Estimated by a model fitted to DFT

I4/mcm Zr2Ni(110) on Pm-3m TiRe(100)
functional: ML-r²SCAN+rVV10
W_sep: 5.6 J m⁻²

C15 ScNi₂(110)/cubic Rb₂S(111) junction
functional: ML-r²SCAN+rVV10
remark: this method failed a lab check: work of separation
W_sep: 0.8 J m⁻²

Fe(110)/orthorhombic perovskite-structured CaTiO₃(100) stack
functional: ML-r²SCAN+rVV10
remark: this method failed a lab check: a work of adhesion's change between two substrates
W_sep: 1.6 J m⁻²

tetragonal Ta₄N₅(001)/bcc Mo(100) junction
functional: ML-r²SCAN+rVV10
W_sep: 4.3 J m⁻²

rhombohedral NaYS₂(0001)/rhombohedral KNdTe₂(0001) junction
functional: ML-r²SCAN+rVV10
W_sep: 0.8 J m⁻²

rocksaline MgMoN₂(0001)/cubic K₂SiF₆(111) junction
functional: ML-r²SCAN+rVV10
W_sep: 0.8 J m⁻²

Pm-3m TbMg(110) on P-3m1 ZrS2(0001)
functional: ML-r²SCAN+rVV10
remark: this method failed a lab check: work of separation
W_sep: 2 J m⁻²

tetragonal Ni₂B(110)/orthorhombic V₃B₄(112) junction
functional: ML-r²SCAN+rVV10
W_sep: 5 J m⁻²

orthorhombic Ru₅Si₃(110)/cubic SrCl₂(110) junction
functional: ML-r²SCAN+rVV10
remark: this method failed a lab check: work of separation
W_sep: 0.8 J m⁻²

Fd-3m Bi2Ru2O7(111) on Fm-3m Rh(111)
functional: ML-r²SCAN+rVV10
W_sep: 2.4 J m⁻²

hexagonal NiSb(0001)/cuprite Cu₂O(111) junction
functional: ML-r²SCAN+rVV10
remark: this method failed a lab check: work of separation
W_sep: 2.2 J m⁻²

cubic TaIr₃(111)/fcc Al(110) junction
functional: ML-r²SCAN+rVV10
W_sep: 3.9 J m⁻²

La(001)/B-terminated CuAl2-structured W₂B(001) stack
functional: ML-r²SCAN+rVV10
remark: this method has passed no lab check, and failed one on pairs that react
W_sep: 3.1 J m⁻²

Pm-3m TiRe(110) on Pnma SrRuO3(100)
functional: ML-r²SCAN+rVV10
W_sep: 3.7 J m⁻²

tetragonal MnIr(110)/cubic Si(110) junction
functional: ML-r²SCAN+rVV10
remark: this method failed a lab check: work of separation
W_sep: 4 J m⁻²

orthorhombic SrGd₂O₄(001)/zinc-blende BeTe(110) junction
functional: ML-r²SCAN+rVV10
W_sep: 0.7 J m⁻²

F-43m GaSb(100) on I41/amd Mg2NF(001)
functional: ML-r²SCAN+rVV10
W_sep: 1.2 J m⁻²

orthorhombic Hf₃AlN(021)/rhombohedral ScAlCO(101̄1) junction
functional: ML-r²SCAN+rVV10
remark: this method failed a lab check: work of separation
W_sep: 2.9 J m⁻²

Pnma Pd3B(001) on I-4 Cu2ZnSnSe4(100)
functional: ML-r²SCAN+rVV10
remark: this method failed a lab check: work of separation
W_sep: 1.6 J m⁻²

P63/mmc VP(10-10) on P4/nmm ZrSiS(001)
functional: ML-r²SCAN+rVV10
W_sep: 0.5 J m⁻²